tetragonal Mn2Au (001) on top of trigonal HfSe2 (0001); ML-r2SCAN+rVV10 (remark: this method failed a lab check); work of separation: 1.0 J/m²
Fm-3m YB12(110) on P-43m Cu3TaTe4(110), fit 2; ML-r2SCAN+rVV10 (remark: this method failed a lab check); work of separation: 1.3 J/m²
P-3m1 PtSe2(0001) on C2/m AlWO4(20-1); ML-r2SCAN+rVV10 (remark: this method failed a lab check); work of separation: 0.3 J/m²
hexagonal Mg (10-10) on top of orthorhombic NiGe (111); ML-r2SCAN+rVV10 (remark: this method failed a lab check); work of separation: 2.3 J/m²
orthorhombic RuSb2 (110) on top of cubic Cu3Au (111); ML-r2SCAN+rVV10 (remark: this method failed a lab check); work of separation: 1.9 J/m²
P4/nmm LaOF(100) on Pm-3m RuAl(110); ML-r2SCAN+rVV10 (remark: this method failed a lab check); work of separation: 1.3 J/m²
rock-salt LiH (100) on top of rock-salt MgO (100); ML-r2SCAN+rVV10 (remark: this method failed a lab check); work of separation: 0.7 J/m²
Pm-3m TiTc(110) on P63/mmc WSe2(0001); ML-r2SCAN+rVV10 (remark: this method failed a lab check); work of separation: 1.4 J/m²
rutile RuO2 (101) on top of SnSe (100) (Pnma); ML-r2SCAN+rVV10 (remark: this method failed a lab check); work of separation: 0.8 J/m²
CsCl-type NdZn (100) on top of rhombohedral B (10-11); ML-r2SCAN+rVV10 (remark: this method failed a lab check); work of separation: 3.6 J/m²
fluorite CaF2 (111) on top of monoclinic Al2O3 (100); ML-r2SCAN+rVV10 (remark: this method failed a lab check); work of separation: 0.7 J/m²
orthorhombic Ag2BaSnSe4 (001) on top of orthorhombic BaH2 (001); ML-r2SCAN+rVV10 (remark: this method failed a lab check); work of separation: 0.6 J/m²